# ML estimates for real and hypothetical materials (not first-principles results)

film of GaSb (111)A on Ag₂BaSnS₄ (100)
functional: ML-r2SCAN+rVV10 with HSE06 band edges
conduction offset (film less substrate): -0.3 eV

R-3c RhF3(10-14) on F-43m NbFeSb(110)
functional: ML-r2SCAN+rVV10 with HSE06 band edges
conduction offset (film less substrate): 0.8 eV

film of rhombohedral Al₂O₃ (0001) on Sr₃BiN (110)
functional: ML-r2SCAN+rVV10 with HSE06 band edges
conduction offset (film less substrate): 2.7 eV

film of Ge (100) on MgGeN₂ (010)
functional: ML-r2SCAN+rVV10 with HSE06 band edges
conduction offset (film less substrate): -1.0 eV